Machine-learning estimates, not calculations

{"compound": "MoSe2(0001) [P63/mmc] on a Ba3V2O8(0001) [R-3m] substrate", "method": "ML-predicted r2SCAN+rVV10", "work of separation (WoS) [J m⁻²]": 0.3}
{"compound": "CaTiO3(100)/Y(0001) interface", "method": "ML-predicted r2SCAN+rVV10", "remark": "this method failed a lab check: a work of adhesion's change between two substrates", "interfacial cleavage energy [J m⁻²]": 2.25}
{"compound": "PbCl2(100) [Pnma] on a RuSi(100) [P213] substrate", "method": "ML-predicted r2SCAN+rVV10", "work of separation (WoS) [J m⁻²]": 0.86}
{"compound": "Pm-3n Nb3Pt(110) on R-3c LaAlO3(10-14)", "method": "ML-predicted r2SCAN+rVV10", "remark": "this method failed a lab check: work of separation", "work of separation (WoS) [J m⁻²]": 2.16}
{"compound": "KZnF3(110) [Pm-3m] on a CaSnO3(100) [Pnma] substrate", "method": "ML-predicted r2SCAN+rVV10", "work of separation (WoS) [J m⁻²]": 2.17}
{"compound": "WC(10-10) [P-6m2] on an AlInP2(001) [P-4m2] [zincblende (100)] substrate", "method": "ML-predicted r2SCAN+rVV10", "remark": "this method failed a lab check: work of separation", "work of separation (WoS) [J m⁻²]": 1.29}
{"compound": "Y4C5(010) [Pbam] on a Na2Te(110) [Fm-3m] substrate", "method": "ML-predicted r2SCAN+rVV10", "remark": "this method failed a lab check: work of separation", "work of separation (WoS) [J m⁻²]": 0.81}
{"compound": "KCl(001)/Al(001) interface", "method": "ML-predicted r2SCAN+rVV10", "remark": "this method failed a lab check: a work of adhesion's change between two substrates", "interfacial cleavage energy [J m⁻²]": 0.27}